ZrCr3Cu3Ir12Pd (Cmcm, No. 63) / ML-DFT (r2SCAN) / estimated energy band gap: 0.00 eV
HfIr2 (P6322), (11-20) surface / ML-DFT (r2SCAN) / work function Φ: 4.44 eV